Values estimated by a neural network (not calculations).

## rhodium(111) on boron oxide (01−11)
ML-r2SCAN+rVV10 with HSE06 band edges results
electron barrier: 3.61 eV

## aluminum(111) on strontium hafnate (001)
ML-r2SCAN+rVV10 with HSE06 band edges results
electron barrier: 1.36 eV

## platinum(111) on magnesium oxide (001)
ML-r2SCAN+rVV10 with HSE06 band edges results
electron barrier: 4.45 eV

## thallium(0001) on yttrium fluoride (001)
ML-r2SCAN+rVV10 with HSE06 band edges results
electron barrier: 3.84 eV